Surrogate-model predictions

A-type lanthanum oxide, substitutional C on the O site next to substitutional N on the O site
functional: ML-predicted HSE06
association energy (neutral pair from neutral constituents, energy cost of separating the pair): 2.16 eV

rutile germanium dioxide, substitutional W on the Ge site next to Cl in an interstitial position
functional: ML-predicted HSE06
association energy (W<sub>Ge</sub><sup>+2</sup> + Cl<sub>i</sub><sup>+1</sup> -> (W<sub>Ge</sub>-Cl<sub>i</sub>)<sup>+3</sup>, energy cost of separating the pair): -0.43 eV

α-quartz silica (P3<sub>2</sub>21), substitutional As on the O site next to substitutional Zr on the Si site
functional: estimated HSE06
association energy (As<sub>O</sub><sup>+3</sup> + Zr<sub>Si</sub><sup>0</sup> + h⁺ -> (As<sub>O</sub>-Zr<sub>Si</sub>)<sup>+4</sup>, energy cost of separating the pair): 3.29 eV

silicon, Pt on a lattice site next to Co in an interstitial position
functional: ML-estimated HSE06
association energy (Pt<sub>Si</sub><sup>0</sup> + Co<sub>i</sub><sup>+1</sup> -> (Pt<sub>Si</sub>-Co<sub>i</sub>)<sup>+1</sup>, energy cost of separating the pair): 0.63 eV

aluminum nitride, substitutional Mg on the Al site next to Na in an interstitial position
functional: ML-HSE06
association energy (Mg<sub>Al</sub><sup>-1</sup> + Na<sub>i</sub><sup>+1</sup> -> (Mg<sub>Al</sub>-Na<sub>i</sub>)<sup>0</sup>, energy cost of separating the pair): 0.78 eV

monoclinic hafnium oxide, substitutional Na on the Hf site next to an O self-interstitial
functional: ML-HSE06
association energy (Na<sub>Hf</sub><sup>-3</sup> + O<sub>i</sub><sup>0</sup> -> (Na<sub>Hf</sub>-O<sub>i</sub>)<sup>-3</sup>, energy cost of separating the pair): 0.77 eV

aluminum arsenide, substitutional I on the As site next to substitutional Sr on the Al site
functional: ML-estimated HSE06
association energy (neutral pair from neutral constituents, energy cost of separating the pair): 2.24 eV

gallium nitride, substitutional As on the N site next to Ni in an interstitial position
functional: estimated HSE06
association energy (E<sub>F</sub> = E<sub>v</sub> + E<sub>g</sub>/2, energy cost of separating the pair): 0.31 eV

monoclinic zirconia (P2<sub>1</sub>/c), substitutional Ta on the Zr site next to C in an interstitial position
functional: ML-predicted HSE06
association energy (Ta<sub>Zr</sub><sup>+1</sup> + C<sub>i</sub><sup>-2</sup> -> (Ta<sub>Zr</sub>-C<sub>i</sub>)<sup>-1</sup>, energy cost of separating the pair): 0.95 eV

4H-silicon carbide (P6<sub>3</sub>mc), substitutional Be on the Si site next to substitutional vanadium on the Si site
functional: estimated HSE06
association energy (Be<sub>Si</sub><sup>-1</sup> + vanadium<sub>Si</sub><sup>+1</sup> -> (Be<sub>Si</sub>-vanadium<sub>Si</sub>)<sup>0</sup>, energy cost of separating the pair): 0.72 eV

HfZrO4 (Pc), Be on Zr's site next to Sc on Hf's site, an ordered alloy
functional: surrogate HSE06
association energy (Be<sub>Zr</sub><sup>+1</sup> + Sc<sub>Hf</sub><sup>0</sup> -> (Be<sub>Zr</sub>-Sc<sub>Hf</sub>)<sup>+1</sup>, energy cost of separating the pair): 1.15 eV

diamond-cubic Ge (Fd-3m), Sb on Ge's site next to interstitial Ni
functional: ML-HSE06
association energy (neutral pair from neutral constituents, energy cost of separating the pair): -0.07 eV